Estimated by a model fitted to DFT

{"compound": "gallium monoarsenide", "system": "La substitutional on Ga complexed with a Ga-site vacancy", "method": "ML-predicted hybrid DFT (HSE06)", "binding energy for La_Ga (q = 0) + V_Ga (q = 0) -> (La_Ga–V_Ga) (q = 0) (energy released on pairing) [eV]": 0.66}
{"compound": "theta-aluminum(III) oxide", "system": "Be substitutional on Al complexed with a Mo substitutional on Al", "method": "ML-predicted hybrid DFT (HSE06)", "binding energy for Be_Al (q = -1) + Mo_Al (q = +1) -> (Be_Al–Mo_Al) (q = 0) (energy released on pairing) [eV]": 0.68}